Cs3ZnGa2SiAsO10 (Imma) by ML-r2SCAN meta-GGA => electron band mass 0.4 m_e
Mn₆CoP (R3m, rhombohedral) by ML-r2SCAN meta-GGA => formation energy -0.1 eV atom⁻¹
TiNb₂ (P2₁/m, monoclinic) by ML-DFT (PBEsol) => ρ(300 K) 72 μΩ·cm
Mn₄CoAl₇O₁₈ (P2, monoclinic) by ML-r2SCAN+U => m_h* 7 m_e
a-Al₀.₇Ti₀.₃O₁.₆₅ by ML-r2SCAN meta-GGA (remark: a learned potential made the glass) => static k value 13
Zn₄Pb (P2/m, monoclinic), (001) slab by ML-RPBE => surface energy γ 0.2 J m-2
YTaOsZnBi₂ (Pmn2₁, orthorhombic) by ML-r2SCAN meta-GGA => shear modulus 46 GPa
LiSrMo₂O₈ (P1̄, triclinic) by ML-r2SCAN meta-GGA => electronic dielectric permittivity ε_el (r2SCAN meta-GGA) 3.3
ordered Mg₀.₂Cd₀.₈Te (I4̄, tetragonal) by ML-r2SCAN, quasi-harmonic to first order => mean linear thermal expansion coefficient at 300 K from r2SCAN 6 ppm/°C
LiMgPdSn-type VCoRuSi by ML-r2SCAN meta-GGA => predicted band gap E_g 0.0 eV
MoSi₂(110) contact to monolayer WS₂ by ML-r2SCAN+rVV10 with HSE06 band edges (remark: this method failed a lab check) => φ_Bn 0.5 eV
C₁₆H₁₀O₂S (P1̄, triclinic) by ML-r2SCAN+rVV10 => m_h* 7 m_e